We used a machine-learned model to estimate what the named method would give for every value below; these are not calculations or measurements. Some random noise has been added.

With the ML-r2SCAN functional, the impurity-modified work of separation for Ru-ended RuSi(111) (caesium chloride structure) covered first with 1.4e15 atoms/cm² of Mg and then with Nb(110) (remark: not checked against measurements) works out to 1.8 J/m².
Here the interfacial work of separation (both surfaces relaxed, impurity retained by the one that binds it more strongly) for an interface holding an amount of B equivalent to 0.67 ML between Pb(001) and Y2SiO5(001) (X2 oxyorthosilicate structure) (remark: not checked against measurements) is given by ML-r2SCAN as about 0.5 J/m2.
Next is Pb(111) deposited over 0.86 ML of F on Ti-ended 211 MAX-type Ti2AlC(0001) (remark: not checked against measurements), where ML-r2SCAN puts the work of adhesion (energy per area to part the interface into relaxed surfaces, leaving the impurity where the energy is lower) at 0.4 J/m2.
The value we adopt for the ML-r2SCAN work of separation (relaxed, with the impurity staying on whichever surface gives the lower energy) of molybdenum disilicide-type WSi2(101) coated with W(110), with 3.7e14 F atoms per square centimetre at the boundary (remark: not checked against measurements) is 2.26 J/m².
The ML-r2SCAN number for the relaxed separation work (lower of the values for leaving the impurity on the film or on the substrate) of the Pd(111)-on-Ta2C(01-12) (anti-CdI2 structure) interface carrying C at an areal density of 13.3 nm^-2 (remark: not checked against measurements) is 2.4 J/m².
For TiN(001) on V2C(110) (ζ-Fe2N structure) with 4.6e14 atoms/cm² of Ti trapped beneath the film (remark: this method has passed no lab check, and failed one on pairs that react), we find the ML-r2SCAN+rVV10 film-substrate work of separation (including relaxation, with the impurity remaining on the surface where it is more stable) to be 2.9 J/m².
The ML-r2SCAN functional places the interfacial work of separation (both surfaces relaxed, impurity retained by the one that binds it more strongly) for NiAl(110) on Si-ended CoSi(111) (FeSi structure) with O at 12.8 atoms per nm² between them (remark: not checked against measurements) at 0.7 J/m².
What does ML-r2SCAN give for the relaxed separation work (lower of the values for leaving the impurity on the film or on the substrate) of the Ru(0001)/rock salt-type MgO(110) stack with F impurities at 1.2e15 cm⁻² between the layers (remark: not checked against measurements)? 1.5 J/m2.
For a system consisting of the Cu(001)/ζ-Fe2N-type V2C(111) junction incorporating an amount of Cl equivalent to 3/4 ML (remark: this method has passed no lab check, and failed one on pairs that react), the ML-r2SCAN+rVV10 relaxed work of separation is about 0.89 J/m2.
Our ML-r2SCAN estimate of the work of separation (relaxed separated slabs minus the joined interface, per unit area, with the impurity on its preferred side) for the Al(001)/Ti-ended TiB2(0001) (aluminium diboride structure) interface after the addition of an amount of Al equivalent to 3/4 ML (remark: not checked against measurements) is 2.2 J/m².
In the ML-r2SCAN+rVV10 description of Pb(001) on NiSi(111) (MnP structure) with 10.6 O atoms per square nanometre where the two meet (remark: this method has passed no lab check, and failed one on pairs that react), the work of separation after relaxation is about 0.84 J/m².
Turning to the Sn(100)/Ta2O5(100) (B-type pentoxide structure) stack with 1.17 ML of B between the layers (remark: this method failed a lab check: a work of adhesion's change between two substrates), the ML-r2SCAN+rVV10 film-substrate work of separation (including relaxation, with the impurity remaining on the surface where it is more stable) amounts to 0.8 J/m².
